Neural-network predictions (not calculations).

GaScO$_3$ (space group Pnma) by ML-r²SCAN (remark: without LO-TO splitting) → top zone-centre optical mode 687 1/cm
NbMo3O11 (space group R3m) by ML-r²SCAN (remark: without LO-TO splitting) → top zone-centre optical mode 1002 1/cm
PrSn<sub>2</sub>Sb<sub>3</sub>Se<sub>3</sub> (space group R3c, No. 161) by ML-r²SCAN (remark: without LO-TO splitting) → top zone-centre optical mode 182 1/cm
Ba2HgS5 (space group Pnma) by ML-r²SCAN+rVV10 (remark: without LO-TO splitting) → top zone-centre optical mode 482 1/cm
cadmium diarsenide (space group Pna2$_1$) by ML-r²SCAN+rVV10 (remark: without LO-TO splitting) → top zone-centre optical mode 267 1/cm
MgGe$_2$B$_2$O$_8$ (space group Pnma) by ML-r²SCAN (remark: without LO-TO splitting) → top zone-centre optical mode 1182 1/cm
BaSCNCl (space group P2$_1$/m) by ML-r²SCAN (remark: without LO-TO splitting) → top zone-centre optical mode 2148 1/cm
WPbZnO$_6$ (space group P4$_2$nm) by ML-r²SCAN+U (remark: without LO-TO splitting) → top zone-centre optical mode 820 1/cm
Bi$_4$Ag$_8$Ti$_6$TaCa (space group Cm) by ML-r²SCAN (remark: without LO-TO splitting) → top zone-centre optical mode 241 1/cm
VK$_3$Se$_2$S$_2$ (space group Cmm2) by ML-r²SCAN (remark: without LO-TO splitting) → top zone-centre optical mode 468 1/cm
Ba$_3$AsN (space group P6$_3$/mmc) by ML-r²SCAN+rVV10 (remark: without LO-TO splitting) → top zone-centre optical mode 437 1/cm
rubidium perrhenate (space group Cmcm) by ML-r²SCANh (remark: without LO-TO splitting) → top zone-centre optical mode 1018 1/cm
Ta$_3$Bi$_7$O$_{18}$ (space group C2/m) by ML-r²SCAN (remark: without LO-TO splitting) → top zone-centre optical mode 844 1/cm
Cu$_4$SrO$_3$ (space group Cm) by ML-r²SCAN+U (remark: without LO-TO splitting) → top zone-centre optical mode 621 1/cm
gallium monoxide (space group P6$_3$mc) by ML-r²SCAN+U (remark: without LO-TO splitting) → top zone-centre optical mode 620 1/cm
barium pyrovanadate (space group C2/m) by ML-r²SCAN (remark: without LO-TO splitting) → top zone-centre optical mode 937 1/cm
TaZrMnO$_6$ (space group P4$_2$nm) by ML-r²SCAN+U (remark: without LO-TO splitting) → top zone-centre optical mode 830 1/cm
PbAu<sub>2</sub>SiS<sub>4</sub> (space group I222, No. 23) by ML-r²SCAN+rVV10 (remark: without LO-TO splitting) → top zone-centre optical mode 518 1/cm
AgBGeS$_4$ (space group I$\bar{4}$) by ML-r²SCANh (remark: without LO-TO splitting) → top zone-centre optical mode 607 1/cm
Na$_3$GeSe$_3$ (space group P2$_1$/c) by ML-r²SCAN+rVV10 (remark: without LO-TO splitting) → top zone-centre optical mode 318 1/cm
RbPr(CO3)2 (space group C2/c) by ML-r²SCAN (remark: without LO-TO splitting) → top zone-centre optical mode 1549 1/cm
Cr$_7$Ca$_8$SbF$_{40}$ (space group P1) by ML-r²SCAN+U (remark: without LO-TO splitting) → top zone-centre optical mode 648 1/cm
Co$_2$Mg$_3$Ca$_3$Te$_8$ (space group P3) by ML-r²SCAN+rVV10 (remark: without LO-TO splitting) → top zone-centre optical mode 281 1/cm
CaCs$_4$P$_2$ (space group R$\bar{3}$m) by ML-r²SCAN+rVV10 (remark: without LO-TO splitting) → top zone-centre optical mode 278 1/cm